{"formula": "Y4Se3", "sg": "R-3m", "xc": "ML-r2SCAN+rVV10", "shear modulus of elasticity [GPa]": 36}
{"formula": "amorphous Ge32In23Se45", "xc": "ML-r2SCAN+rVV10", "remark": "a learned potential made the glass", "tensile modulus [GPa]": 37}
{"formula": "fcc Ag(111) on a cubic PbSe(110) substrate", "xc": "ML-r2SCAN+rVV10 with HSE06 band edges", "remark": "this method failed a lab check", "Schottky barrier to the conduction band [eV]": -0.3}
{"formula": "tetragonal spinel dizinc titanate", "case": "Nb replacing Ti (NbTi)", "xc": "ML-DD-RSH-CAM", "remark": "further charges may be stable", "donor level (+/0) above Ev [eV]": 4.4}
{"formula": "film of Y3Zr on amorphous Al2O3", "xc": "ML-r²SCAN", "remark": "a learned potential made the glass; this method failed a lab check", "EWF [eV]": 3.4}
{"formula": "hexagonal zirconium lead carbide Zr6Pb3C4", "sg": "P-6m2", "xc": "ML-r2SCAN, quasi-harmonic to first order", "mean linear thermal expansion coefficient at 300 K from r2SCAN [ppm/K]": 8}
{"formula": "hexagonal Ta2AlC(0001) on an orthorhombic PbZrO3(100) substrate", "xc": "ML-r2SCAN+rVV10 with HSE06 band edges", "remark": "this method failed a lab check", "Schottky barrier to the conduction band [eV]": 1.9}
{"formula": "rhombohedral Cs3K3LaYO6", "sg": "R3m", "xc": "ML-r²SCAN", "hole effective mass mp* [mₑ]": 4}
{"formula": "Ag(111) contact to 1L-WSSe (Se side down)", "xc": "ML-r2SCAN+rVV10", "unrelaxed work of adhesion [J m-2]": 0.6}
{"formula": "In0.25Al0.125Ga0.625As/In0.25Al0.5625Ga0.1875As0.3125Sb0.6875 on GaAs(110)", "xc": "ML-HSE06+SOC", "remark": "this method failed a lab check", "CBM of In0.25Al0.5625Ga0.1875As0.3125Sb0.6875 relative to In0.25Al0.125Ga0.625As [eV]": 0.0}
{"formula": "Ra2Mg(BO3)2", "sg": "R-3m", "xc": "ML-r²SCAN", "estimated energy gap [eV]": 5.1}
{"formula": "Pbcn W2C(010) on F-43m BAs(100), fit 3", "xc": "ML-r2SCAN+rVV10 with HSE06 band edges", "remark": "this method failed a lab check", "Schottky barrier to the conduction band [eV]": 1.4}
{"formula": "Mg3Hf2Ni2", "sg": "P-1", "xc": "ML-r²SCAN", "estimated energy gap [eV]": 0.0}
{"formula": "amorphous AsSbTeSe (atomic ratio As:Sb:Te:Se = 29:4:14:53)", "xc": "ML-r2SCAN+D3", "remark": "a learned potential made the glass", "estimated Eg (without band tails) [eV]": 1.4}
{"formula": "amorphous InGeS (atomic ratio In:Ge:S = 30:42:28)", "xc": "ML-r2SCAN+rVV10", "remark": "a learned potential made the glass", "tensile modulus [GPa]": 53}
{"formula": "amorphous Zr0.1Hf0.9O2 on top of Ge7Sn", "xc": "ML-r2SCAN with hybrid band edges", "remark": "a learned potential made the glass; this method failed a lab check", "conduction band discontinuity (Hf0.9Zr0.1O2 relative to Ge7Sn) [eV]": 3.0}
{"formula": "amorphous Si–Sc–Ti–O–N (20.5 at.% Si, 11.5 at.% Sc, 5.2 at.% Ti, 50.8 at.% O and 11.9 at.% N)", "xc": "an ML model of a learned potential", "dens. [g/cc]": 3.0}
{"formula": "NiBi2/AlGaN2(000-1)", "xc": "ML-r2SCAN with HSE06 band edges", "remark": "this method failed a lab check", "Schottky barrier to the conduction band [eV]": 2.6}
{"formula": "monoclinic molybdenum zirconium nitride MoZr5N6", "sg": "C2/m", "xc": "ML-r²SCAN", "bulk modulus B0 [GPa]": 270}
{"formula": "triclinic Na3PuI3Br3", "sg": "P1", "xc": "ML-r2SCAN+rVV10", "shear modulus of elasticity [GPa]": 7}
{"formula": "monolayer HfSe2 on In(001)", "xc": "ML-r2SCAN+rVV10", "unrelaxed work of adhesion [J m-2]": 0.4}
{"formula": "tetragonal Sr3Pd2 intermetallic", "sg": "I4/mmm", "case": "(101) surface plane", "xc": "ML-r²SCAN", "work function φ [eV]": 2.5}
{"formula": "amorphous W–Ge–In–O (20.4 at.% W, 4.6 at.% Ge, 1.9 at.% In and 73.2 at.% O)", "xc": "ML-r2SCAN+rVV10", "remark": "a learned potential made the glass", "E_form [eV per atom]": -2.1}
{"formula": "amorphous Si97Al3 oxynitride with 33% N", "xc": "ML-r²SCAN", "remark": "a learned potential made the glass", "low-frequency dielectric constant": 5.3}